Machine-learning estimates, not calculations

{"compound": "GaAs", "system": "vacancy-arsenic pair (V_As–As_Ga)", "method": "ML-HSE", "remark": "shallow levels aren't counted", "trap level E_t − E_v (-1/0) [eV]": 0.93}
{"compound": "beta-Ga2O3", "space_group": "C2/m", "system": "phosphorus-calcium pair (P_Ga–Ca_Ga)", "method": "ML-estimated HSE", "remark": "shallow levels aren't counted", "trap level E_t − E_v (-1/+1) [eV]": 4.04}
{"compound": "GaN", "system": "oxygen-copper pair (O_i–Cu_Ga)", "method": "ML-HSE", "remark": "shallow levels aren't counted", "trap level E_t − E_v (-2/-1) [eV]": 2.05}
{"compound": "bulk 2H-WS2", "space_group": "P63/mmc", "system": "tin interstitial migration, charge state 0", "method": "ML-estimated HSE", "migration barrier [eV]": 1.29}
{"compound": "anatase TiO2", "space_group": "I41/amd", "system": "nitrogen-germanium pair (N_i–Ge_Ti)", "method": "ML-estimated HSE", "binding energy (positive means attraction) for Ge_Ti[0] + N_i[+2] → (Ge_Ti-N_i)[+2] [eV]": 0.25}
{"compound": "zincblende SiGe", "system": "gallium-aluminum pair (Ga_Ge–Al_Ge), ordered alloy", "method": "ML-estimated HSE", "binding energy (positive means attraction) for Al_Ge[-1] + Ga_Ge[-1] → (Al_Ge-Ga_Ge)[-2] [eV]": -0.34}
{"compound": "ceria (CeO2)", "system": "chlorine-boron pair (Cl_O–B_Ce)", "method": "ML-predicted HSE", "remark": "shallow levels aren't counted", "trap depth E_c − E_t (-1/0) [eV]": 0.23}
{"compound": "monoclinic HfO2", "space_group": "P21/c", "system": "zirconium-manganese pair (Zr_Hf–Mn_Hf)", "method": "ML-predicted HSE", "remark": "shallow levels aren't counted", "trap level E_t − E_v (-2/-1) [eV]": 2.81}
{"compound": "GaP", "system": "phosphorus-lithium pair (P_i–Li_i)", "method": "ML-estimated HSE", "remark": "shallow levels aren't counted", "trap level E_t − E_v (+1/+2) [eV]": 0.53}
{"compound": "AlN", "system": "vacancy-tungsten pair (V_Al–W_Al)", "method": "surrogate HSE", "binding energy (positive means attraction) for W_Al[+3] + V_Al[0] → (W_Al-V_Al)[+3] [eV]": 0.52}
{"compound": "Ir", "space_group": "Fm-3m", "system": "Be migration by the vacancy mechanism, fcc, on Ir's site, paired with a vacancy of Ir", "method": "estimated r²SCAN", "migration barrier [eV]": 1.82}
{"compound": "tetragonal SnO", "system": "chromium-vacancy pair (Cr_i–V_Sn)", "method": "surrogate HSE", "binding energy (positive means attraction) for neutral defects [eV]": 3.77}
{"compound": "4H-SiC", "system": "titanium-palladium pair (Ti_C–Pd_Si)", "method": "surrogate HSE", "remark": "shallow levels aren't counted", "trap level E_t − E_v (-2/-1) [eV]": 2.51}
{"compound": "2H-MoS2", "system": "potassium-bromine pair (K_i–Br_S)", "method": "ML-predicted HSE", "binding energy (positive means attraction) for neutral defects [eV]": -0.41}
{"compound": "hexagonal La2O3", "space_group": "P-3m1", "system": "Al on La's site next to Si on La's site", "method": "estimated HSE", "remark": "shallow levels aren't counted", "trap level E_t − E_v (+1/+2) [eV]": 0.67}
{"compound": "alpha-quartz SiO2", "space_group": "P3221", "system": "Fe on Si's site next to S on O's site", "method": "ML-estimated HSE", "binding energy (positive means attraction) for neutral defects [eV]": 1.8}
{"compound": "HfSiO4", "space_group": "I41/amd", "system": "vacancy-magnesium pair (V_Si–Mg_Hf)", "method": "ML-predicted HSE", "binding energy (positive means attraction) for E_F at the CBM [eV]": -2.11}
{"compound": "ZnSe", "system": "yttrium-aluminum pair (Y_Zn–Al_Zn)", "method": "ML-predicted HSE", "binding energy (positive means attraction) for Al_Zn[+1] + Y_Zn[+1] → (Al_Zn-Y_Zn)[+2] [eV]": -0.27}
{"compound": "zinc-blende InP", "space_group": "F-43m", "system": "Hf on In's site next to Zr on In's site", "method": "ML-HSE", "binding energy (positive means attraction) for E_F at midgap [eV]": -0.29}
{"compound": "zinc-blende GaSb", "space_group": "F-43m", "system": "Zr on Ga's site next to interstitial Ni", "method": "surrogate HSE", "binding energy (positive means attraction) for Zr_Ga[+1] + Ni_i[0] → (Zr_Ga-Ni_i)[+1] [eV]": 0.09}
{"compound": "MgO", "system": "hydrogen-carbon pair (H_i–C_Mg)", "method": "ML-predicted HSE", "binding energy (positive means attraction) for C_Mg[-2] + H_i[-1] → (C_Mg-H_i)[-3] [eV]": 3.2}
{"compound": "β-Si3N4", "space_group": "P63/m", "system": "zirconium-oxygen pair (Zr_Si–O_N)", "method": "surrogate HSE", "binding energy (positive means attraction) for neutral defects [eV]": 1.13}
{"compound": "ZrSiO4", "space_group": "I41/amd", "system": "vacancy-lithium pair (V_Si–Li_Si)", "method": "ML-estimated HSE", "remark": "shallow levels aren't counted", "trap level E_t − E_v (-1/0) [eV]": 1.61}
{"compound": "diamond cubic Si", "space_group": "Fd-3m", "system": "S on Si's site next to interstitial Mn", "method": "ML-HSE", "binding energy (positive means attraction) for S_Si[0] + Mn_i[+1] → (S_Si-Mn_i)[+1] [eV]": 1.56}
{"compound": "monoclinic ZrO2", "system": "carbon-silver pair (C_O–Ag_Zr)", "method": "ML-estimated HSE", "remark": "shallow levels aren't counted", "trap level E_t − E_v (+3/+4) [eV]": 1.28}
{"compound": "theta-Al2O3", "space_group": "C2/m", "system": "N on O's site next to interstitial C", "method": "ML-estimated HSE", "binding energy (positive means attraction) for N_O[0] + C_i[+2] → (N_O-C_i)[+2] [eV]": 2.32}
{"compound": "CdTe", "system": "lithium-arsenic pair (Li_Cd–As_Te)", "method": "ML-predicted HSE", "remark": "shallow levels aren't counted", "trap depth E_c − E_t (-1/0) [eV]": 0.84}
{"compound": "HfZrO4", "space_group": "Pc", "system": "Lu on Hf's site next to Y on Hf's site, an ordered alloy", "method": "ML-estimated HSE", "binding energy (positive means attraction) for Lu_Hf[-1] + Y_Hf[-1] → (Lu_Hf-Y_Hf)[-2] [eV]": -0.18}
{"compound": "cubic Y2O3", "system": "silicon-indium pair (Si_Y–In_Y)", "method": "ML-estimated HSE", "binding energy (positive means attraction) for In_Y[-2] + Si_Y[-1] → (In_Y-Si_Y)[-3] [eV]": 0.27}
{"compound": "cuprite Cu2O", "space_group": "Pn-3m", "system": "manganese interstitial migration, charge state 0", "method": "surrogate r²SCAN", "migration barrier [eV]": 0.5}
{"compound": "tetragonal SrTiO3", "space_group": "I4/mcm", "system": "diffusion of oxygen-site fluorine via oxygen vacancies, charge state +3", "method": "surrogate r²SCAN", "migration barrier [eV]": 0.64}
{"compound": "ZnTe", "system": "nickel-beryllium pair (Ni_Zn–Be_Zn)", "method": "ML-HSE", "remark": "shallow levels aren't counted", "trap depth E_c − E_t (-2/-1) [eV]": 0.42}